ML estimates for materials that may not exist.

When amorphous Al48B28Ge19Ti5 oxide is calculated with ML-r2SCAN+rVV10 (remark: a learned potential made the glass), the Young's modulus is 95 GPa. When non-crystalline SiAs (atomic ratio Si:As = 13:87) is calculated with ML-r2SCAN+D3 (remark: a learned potential made the glass), the estimated gap without tail states is 1.46 eV. We ran ML-r2SCAN+rVV10 on La2O3(0001) (A-type sesquioxide structure) with a Ca(111) overlayer (remark: this method failed a lab check) and found that its ideal work of separation (W_sep) is 0.86 J/m^2. When KSrCl4 (I-4, tetragonal) is calculated with ML-HSE06, the estimated E_gap is 2.24 eV. We ran ML-r2SCAN+rVV10 on CaGeAsS (C2, monoclinic) and found that its bulk modulus B_0 is 47.8 GPa. When the (0001) surface plane of SiCH2 (P3m1, trigonal) (from the bulk band edges) is calculated with ML-HSE06, the E_vac − E_VBM is 5.27 eV. We ran ML-r2SCAN+U and HSE06 on Ca3Sc2O7 (Cmc21, orthorhombic) and found that its ion-clamped dielectric constant is 3.82. When the InxGa1−xAs (x = 0.6875)/InxAl1−xAs (x = 0.1875) heterojunction, strained to AlAs0.125Sb0.875 (001) is calculated with ML-HSE06 + spin-orbit coupling (remark: this method failed a lab check), the valence-band offset (first layer minus the second layer) is 0.24 eV. When neutral V_Pa in Ba2PaBi3 (Fddd, orthorhombic) (Pa-rich) is calculated with ML-r2SCAN, the E_form is 2.45 eV. We ran ML-HSE06 + spin-orbit coupling on In0.875Al0.125P/MgS0.4375Te0.5625 on InP(001) (remark: this method failed a lab check) and found that its conduction-band offset (second layer minus the first layer) is 0.84 eV. When La2Rh4AgGe3 (P-4m2, tetragonal) is calculated with ML-r2SCAN, the free-carrier plasma frequency is 3.42 eV. When Ti4WIr3 (Im-3m, cubic) is calculated with ML-r2SCAN, the enthalpy of formation is -0.76 eV/atom.